Properties predicted by machine learning for known or invented materials (not first-principles results):

ML-DFT-r2SCAN run on K3Hf2Ga3O10 (R3) finished: hole effective mass mp* = 7.3 m0
ML-r²SCAN+rVV10 run on K2Ag2HgCl6 (C2/m) finished: hole effective mass mp* = 2.52 m0
ML-DFT-r2SCAN run on Th(Se2O5)(SeO4) (Cc) finished: hole effective mass mp* = 11.9 m0
ML-r²SCAN+rVV10 run on N36H44 (Cc) finished: hole effective mass mp* = 12.9 m0